{"formula": "BiPoI", "sg": "P3m1", "xc": "ML-HSE06", "estimated energy band gap [eV]": 1.1}